Estimated by a model fitted to DFT

Compound, Functional, Interface separation energy [J m⁻²]
Co₂FeAl(110) [Fm-3m]/V₅Si₃(110) [I4/mcm], ML-r²SCAN+rVV10, 4.8